Estimates from a network trained on simulations for materials that may not exist (not first-principles results)

Q: What does ML-r2SCAN meta-GGA give for CuInTlScHfSe8 (P1)?
A: The electron polaron binding is 24 meV.

Task: estimate the ML-r2SCAN meta-GGA result for Ga4HgO7 (Pmn2_1).
Answer: electron polaron binding 88 meV

Q: What does ML-r²SCAN+rVV10 and r²SCAN give for YPTe2S2 (P-1)?
A: The electron polaron binding is 23 meV.

Task: estimate the ML-r2SCAN meta-GGA result for Ba2YAlS5 (Cmc21).
Answer: electron polaron binding 62 meV

Q: What does ML-r2SCAN meta-GGA give for Al4SrSi4O15 (P-1)?
A: The electron polaron binding is 174 meV.

Task: estimate the ML-r²SCAN+rVV10 and r²SCAN result for NH4Be2ScO3F2 (R3).
Answer: electron polaron binding 395 meV

Task: estimate the ML-r2SCAN meta-GGA result for Sr2IrIO6 (I4/mcm).
Answer: electron polaron binding 130 meV

Task: estimate the ML-r²SCAN+rVV10 and r²SCAN result for KRbFrAs (F-43m).
Answer: electron polaron binding 15 meV

Q: What does ML-r2SCAN meta-GGA give for PbBiO2Cl (Cmcm)?
A: The electron polaron binding is 72 meV.

Q: What does ML-r2SCAN meta-GGA give for CaAmTi2TeO10 (P-1)?
A: The electron polaron binding is 231 meV.

Task: estimate the ML-r2SCAN meta-GGA result for Li3Ga2AlO6 (I-4).
Answer: electron polaron binding 141 meV

Q: What does ML-r2SCAN meta-GGA give for ZnCd3Te4 (P-43m)?
A: The electron polaron binding is 6 meV.

Q: What does ML-r²SCAN+rVV10 and r²SCAN give for C4H7LiO2 (P21/c)?
A: The electron polaron binding is 218 meV.

Q: What does ML-r2SCAN meta-GGA give for ScAgBaS3 (P2_1/m)?
A: The electron polaron binding is 58 meV.

Task: estimate the ML-r²SCAN+rVV10 and r²SCAN result for AlInMgSe4 (I-4).
Answer: electron polaron binding 20 meV

Task: estimate the ML-r2SCAN meta-GGA result for benitoite-type SnBaSi3O9.
Answer: electron polaron binding 161 meV